A fitted model's guesses for materials that may not exist.

When tetragonal Sc$_{2}$TaCuN in P4/mmm is calculated with ML-r2SCAN, the ħω of the lowest plasmon is 14 eV.
We ran ML-r2SCAN on orthorhombic CaPt$_{4}$P$_{3}$ in Pmn2$_{1}$ and found that its ħω of the lowest plasmon is 18 eV.
When orthorhombic ZnPt$_{2}$RhO$_{6}$ in Cmmm is calculated with ML-r2SCAN, the ħω of the lowest plasmon is 4 eV.
We ran ML-r2SCAN on Sc2Ni2Sn in Immm and found that its ħω of the lowest plasmon is 14 eV.
When AuCu2Ga in C2/m is calculated with ML-r2SCAN, the ħω of the lowest plasmon is 13 eV.
When BaAg3Si in I4mm is calculated with ML-r2SCAN, the ħω of the lowest plasmon is 10 eV.
When orthorhombic SrLa$_{2}$Cu$_{4}$Si$_{4}$ in Immm is calculated with ML-r2SCAN, the ħω of the lowest plasmon is 14 eV.
When trigonal Zr$_{6}$O$_{2}$P in P$\bar{3}$1m is calculated with ML-r2SCAN, the ħω of the lowest plasmon is 17 eV.
When triclinic Ta$_{2}$La$_{4}$W$_{5}$ in P$\bar{1}$ is calculated with ML-r2SCAN, the ħω of the lowest plasmon is 14 eV.
When Nb4SbC2 in R-3m is calculated with ML-r2SCAN, the ħω of the lowest plasmon is 21 eV.
When SeSc3Cu8 in F-43m is calculated with ML-r2SCAN, the ħω of the lowest plasmon is 13 eV.
We ran ML-r2SCAN on Ba3Ce4Cu6Si3Tc2 in Cmm2 and found that its ħω of the lowest plasmon is 12 eV.